Machine-learning estimates, not calculations

Task: estimate the ML-predicted r2SCAN+rVV10 result for tetragonal TaAs(103)/trigonal CaZn2P2(0001) (remark: this method failed a lab check: work of separation).
Answer: work per unit area to separate the interface into two free surfaces 0.88 J/m2

Q: What does ML-predicted r2SCAN+rVV10 give for Fm-3m YSe(100) on F-43m ScNiSb(100) (remark: this method failed a lab check: work of separation)?
A: The work per unit area to separate the interface into two free surfaces is 1.19 J/m2.

Task: estimate the ML-predicted r2SCAN+rVV10 result for cubic Cr(110)/cubic ZnTe(111)B (remark: this method failed a lab check: work of separation).
Answer: work per unit area to separate the interface into two free surfaces 1.73 J/m2

Q: What does ML-predicted r2SCAN+rVV10 give for cubic ErAs(100)/cubic Co2MnSi(110)?
A: The work per unit area to separate the interface into two free surfaces is 2.13 J/m2.